AlGaAs (Al content 37.5%)/GaAsSb (Sb content 18.75%) interface on a (001) GaAs0.5625P0.4375 substrate; ML-HSE06 + spin-orbit coupling (remark: this method failed a lab check); conduction band lineup (GaAs0.8125Sb0.1875 measured from Al0.375Ga0.625As) -0.22 eV
ZnCdSe (Zn content 31.25%)/CdMgS (Cd content 62.5%) interface on a (001) InP substrate; ML-HSE06 + spin-orbit coupling (remark: this method failed a lab check); conduction band lineup (Cd0.625Mg0.375S measured from Zn0.3125Cd0.6875Se) 0.38 eV